Estimates, from a fitted model

Columns: ML-estimated forbidden gap [electronvolts]; ML-estimated thermal conductivity [W/(m K)]; ML-estimated elastic modulus [GPa]; ML-estimated characteristic Debye temperature [K]
Pb0.4Ca0.3Sr0.3WO4 (I41/a): 4.12 1.7 84 280
Sr2Zn0.97Fe0.03TeO6: 3.86 2.7 138 400
Ge0.4Sn0.6S: 1.32 0.9 48.0 230
BeAg2SnSe4: 1.63 0.69 48.8 200
TiAg2SeS2: 0.93 0.30 44.7 190
ZnCu3SiSe4: 2.08 1.6 79 270
AgSmSe2: 1.62 0.9 62 210
SbS: 1.29 1.4 37.5 200